Approximate values from a learned model for known or invented materials (not calculations)

formula; space group; functional; energy separation to the next valence band of the same spin [eV]
rhombohedral Sr₂MnPdO₆; No. 148; ML-r2SCAN+U; 0.004
monoclinic Cs₃MnCo₃Sb₂Se₃S₆; No. 6; ML-r2SCAN+rVV10; 0.061
cubic Cr₃B₇O₁₃Br; No. 219; ML-r2SCAN+U; 0.000
tetragonal LiCeHfO₄; No. 129; ML-r2SCAN+U; 0.005
rhombohedral Li₃Mn₃InP₂O₁₂; No. 148; ML-r2SCAN+U; 0.017
triclinic C₈H₇MnN₃O₂S₂; No. 2; ML-r2SCAN+rVV10; 0.124
monoclinic CaCrF₅; No. 15; ML-r2SCAN+U; 0.093
TlMnF3; Pm-3m; ML-r2SCAN+U; 0.000